# Surrogate-model predictions for materials that may not exist (not simulated directly)

We ran ML-r²SCAN on the (01-12) surface of Rb3V2SnS6O24 [R-3] and found that its ionization potential (IP) is 5.28 eV. When a (1 0 1)-oriented ZnSrBr4 surface [P21/c] is calculated with ML-r²SCAN, the ionization potential (IP) is 7.33 eV. We ran ML-r²SCAN on the (010) surface of Cs2SnO3 [Cmce] and found that its ionization potential (IP) is 3.82 eV. We ran ML-r²SCAN on a (0 1 1)-oriented PbMgCl4 surface [P21/c] and found that its ionization potential (IP) is 7.69 eV. When a (0 1 1)-oriented AlPoSbO5 surface [Pbam] is calculated with ML-r²SCAN+U, the ionization potential (IP) is 5.90 eV. We ran ML-r²SCAN on a (1 1 0)-oriented InSbS4 surface [P2/m] and found that its ionization potential (IP) is 6.30 eV. We ran ML-r²SCAN on a (21-31)-oriented ScY3O6 surface [R3] and found that its ionization potential (IP) is 5.00 eV. We ran ML-r²SCAN+rVV10 on a (0001)-oriented Al2GeSe4 surface [R-3m] and found that its ionization potential (IP) is 5.03 eV. We ran ML-r²SCAN+rVV10 on a (1 0 0)-oriented RbBr surface [Fm-3m] and found that its ionization potential (IP) is 6.18 eV. When the (0001) surface of NaAs3Cr2O14 [R32] is calculated with ML-r²SCAN, the ionization potential (IP) is 8.07 eV. When a (0 0 1)-oriented YBaKS3 surface [C2/m] is calculated with ML-r²SCAN+rVV10, the ionization potential (IP) is 2.80 eV. We ran ML-r²SCAN on a (0001)-oriented AcLiSbH surface [P3m1] and found that its ionization potential (IP) is 3.48 eV. We ran ML-r²SCAN+U+rVV10 on the (11-3) surface of K3MnCl5 [P1] and found that its ionization potential (IP) is 5.89 eV. When a (1 1 0)-oriented Sc4Ag2O7 surface [P21/c] is calculated with ML-r²SCAN, the ionization potential (IP) is 5.50 eV. When a (2 0 1)-oriented Ta2ZrHfN6 surface [Pnma] is calculated with ML-r²SCAN+rVV10, the ionization potential (IP) is 5.73 eV. When a (0 0 1)-oriented Pd2Cl2O7 surface [C2/c] is calculated with ML-r²SCAN, the ionization potential (IP) is 6.45 eV.